## ZnVN2 in I-42d, tetragonal
ML-r²SCAN results
elastic shear modulus: 56 GPa

## B16TeS15 in Cm, monoclinic
ML-r2SCAN+D4 results
elastic shear modulus: 39.1 GPa

## K0.5Ag0.5TaO3/K0.5Ag0.5Nb0.75Sb0.25O3 heterojunction, (001) orientation, at the in-plane lattice constant of AgNbO3
an ML model of a dielectric-dependent hybrid + spin-orbit coupling results
remark: this method failed a lab check
CBO (K0.5Ag0.5Nb0.75Sb0.25O3 relative to K0.5Ag0.5TaO3): -0.65 eV

## BaSrMo2O8 in I-4m2, tetragonal
ML-r²SCAN results
high-frequency relative permittivity: 2.99

## TmCuIn in P63/mmc
ML-HSE results
remark: 4f levels left out
estimated energy gap: 0.00 eV

## Na6O(AsO4)Br in Cm, monoclinic
ML-r²SCAN results
elastic shear modulus: 19.1 GPa

## ZnAl5S8 in F-43m, (110) surface
ML-r²SCAN results
E_ad of H using r²SCAN: -0.02 eV

## Ba3Na2MgV2O9 in P21/c
ML-r²SCAN results
low-frequency dielectric constant: 15.7

## KNa3Ga4Te6 in C2/m, monoclinic, Na_Ga defect
ML-HSE results
remark: further charges may be stable
transition level ε(0/-1) measured from the VBM: 0.26 eV

## Pd4Ni4Ge7 in I4/mmm, tetragonal
ML-r²SCAN results
ħω_p: 3.84 eV

## Ga3SnP7 in P21/m, monoclinic, V_Sn defect
ML-HSE results
remark: further charges may be stable
transition level ε(0/-1) measured from the VBM: 0.26 eV

## Zn2GeO3 in C222, Pb on Zn's site
ML-HSE results
remark: further charges may be stable
transition level ε(0/-1) measured from the VBM: 2.80 eV